Surrogate-model predictions

ZrRu(110) on trigonal Si3N4(10-10) / ML-r2SCAN+rVV10 (remark: this method failed a lab check: work of separation) / interfacial work of separation 3.55 J/m²
TiO2(110) (P42/mnm) on BaTiSi3O9(0001) / ML-r2SCAN+rVV10 / interfacial work of separation 1.63 J/m²
LaRh2(110) on tetragonal YSi2(001) / ML-r2SCAN+rVV10 / interfacial work of separation 3.78 J/m²
TaSe3(001) on NbO(110) / ML-r2SCAN+rVV10 / interfacial work of separation 1.39 J/m²
NiSi(001) on La2O2S(01-11) / ML-r2SCAN+rVV10 (remark: this method failed a lab check: work of separation) / interfacial work of separation 1.45 J/m²
SrZnF4(001) on BeSe(100) / ML-r2SCAN+rVV10 / interfacial work of separation 1.75 J/m²
Ti2GaN(0001) on HoTl(110) / ML-r2SCAN+rVV10 / interfacial work of separation 3.16 J/m²
Fd-3m ScNi2(110) on Pm-3m Ca3BiN(100) / ML-r2SCAN+rVV10 (remark: this method failed a lab check: work of separation) / interfacial work of separation 1.84 J/m²
Zr2Si(101) on Sr2TiO4(110) / ML-r2SCAN+rVV10 (remark: this method failed a lab check: work of separation) / interfacial work of separation 1.68 J/m²
I4/mcm CuAl2(101) on Pm-3m FeRh(100) / ML-r2SCAN+rVV10 / interfacial work of separation 3.42 J/m²
Al(111) on InTe(100) / ML-r2SCAN+rVV10 / interfacial work of separation 0.81 J/m²
P4/mbm Hf3Si2(111) on Pnma NiSi(111) / ML-r2SCAN+rVV10 / interfacial work of separation 3.72 J/m²
BaSb2O6(10-12) on SnO(001) / ML-r2SCAN+rVV10 / interfacial work of separation 0.55 J/m²
TiN(001) on TiSi2(010) (C49 structure) / ML-r2SCAN+rVV10 (remark: this method has passed no lab check, and failed one on pairs that react) / interfacial work of separation 2 J/m²
body-centered cubic W(111) on CaMg2As2(0001) / ML-r2SCAN+rVV10 (remark: this method failed a lab check: work of separation) / interfacial work of separation 2.9 J/m²
rhombohedral MoS2(0001) on Ba2ZnAs2(010) / ML-r2SCAN+rVV10 / interfacial work of separation 0.52 J/m²